ML estimates (not simulated directly):

According to ML-r2SCAN+rVV10 with HSE06 band edges, Te2O5 (001) (P21) grown on CdTe (110) (F-43m) has a valence band step from CdTe to Te2O5 of -2.8 eV.
At the ML-r2SCAN+rVV10 with HSE06 band edges level, HgF2 (110) (Fm-3m) grown on Fe3Al2Si3 (001) (P-1) shows a valence band step from Fe3Al2Si3 to HgF2 of -2.4 eV.
According to ML-r2SCAN+rVV10 with HSE06 band edges, Li2O (111) (Fm-3m) grown on ZnTe (110) (F-43m) has a valence band step from ZnTe to Li2O of 0.0 eV.
At the ML-r2SCAN+rVV10 with HSE06 band edges level, Fd-3m Ge(100) on P-3m1 SrMg2Sb2(0001) shows a valence band step from SrMg2Sb2 to Ge of 0.6 eV.
At the ML-r2SCAN+rVV10 with HSE06 band edges level, ZnTe (100) (F-43m) grown on LuVO4 (110) (I41/amd) shows a valence band step from LuVO4 to ZnTe of 4.0 eV.
According to ML-r2SCAN+rVV10 with HSE06 band edges, Y3Al5O12 (110) (Ia-3d) grown on Al2O3 (01-12) (R-3c), fit 2 has a valence band step from Al2O3 to Y3Al5O12 of 0.1 eV.
According to ML-r2SCAN+rVV10 with HSE06 band edges, Cmc21 Ag2GeS3(010) on Fm-3m MgSe(100) has a valence band step from MgSe to Ag2GeS3 of 0.3 eV.
At the ML-r2SCAN+rVV10 with HSE06 band edges level, Al2O3 (11-23) (R-3c) grown on ZnS (110) (F-43m) shows a valence band step from ZnS to Al2O3 of -2.1 eV.
At the ML-r2SCAN+rVV10 with HSE06 band edges level, Gd3NbO7 (100) (Cmcm) grown on MgO2H2 (0001) (P-3m1) (remark: 4f levels left out) shows a valence band step from MgO2H2 to Gd3NbO7 of 1.3 eV.
At the ML-r2SCAN+rVV10 with HSE06 band edges level, ZrOS (110) (P213) grown on Zr3GeO8 (001) (I-42m) shows a valence band step from Zr3GeO8 to ZrOS of 2.0 eV.
According to ML-r2SCAN+rVV10 with HSE06 band edges, PtS (110) (P42/mmc) grown on BaWO4 (001) (I41/a) has a valence band step from BaWO4 to PtS of 3.4 eV.
According to ML-r2SCAN+rVV10 with HSE06 band edges, ZnRh2O4 (111) (Fd-3m) grown on SnO (001) (P4/nmm) has a valence band step from SnO to ZnRh2O4 of -1.2 eV.